Machine-learning estimates, not calculations

P31c Si3N4(10-10) on Fm-3m PbTe(110) | surrogate r²SCAN+rVV10 | work of separation per unit area: 1.27 J m-2
V3B2 (201)/AlAs (110) interface | surrogate r²SCAN+rVV10 (remark: this method failed a lab check: work of separation) | work of separation per unit area: 2.47 J m-2
B6As (10-11)/Ca3VN3 (010) interface | surrogate r²SCAN+rVV10 | work of separation per unit area: 1.1 J m-2
I-43d Bi4Si3O12(110) on F-43m InAs(110) | surrogate r²SCAN+rVV10 | work of separation per unit area: 0.46 J m-2
NdSe2 (100)/InAs (100) interface | surrogate r²SCAN+rVV10 | work of separation per unit area: 0.83 J m-2
PtSn (10-10)/Na2S (110) interface | surrogate r²SCAN+rVV10 (remark: this method failed a lab check: work of separation) | work of separation per unit area: 0.78 J m-2
P4/nmm InBi(001) on Pm-3m YZn(100) | surrogate r²SCAN+rVV10 | work of separation per unit area: 1.85 J m-2
P21/m HfTe3(001) on P-4m2 HgCdTe2(100) [zincblende (110)] | surrogate r²SCAN+rVV10 (remark: this method failed a lab check: work of separation) | work of separation per unit area: 0.23 J m-2
Pnma PtGe(101) on Fm-3m Al(111) | surrogate r²SCAN+rVV10 | work of separation per unit area: 2.49 J m-2
P21/m Ir4Si5(10-1) on P-62m Pd2Si(10-10) | surrogate r²SCAN+rVV10 | work of separation per unit area: 3.41 J m-2
Nb (100)/Co2MnGe (100) interface | surrogate r²SCAN+rVV10 | work of separation per unit area: 4.78 J m-2
Dy (10-11)/CrSb (10-10) interface | surrogate r²SCAN+rVV10 | work of separation per unit area: 2.46 J m-2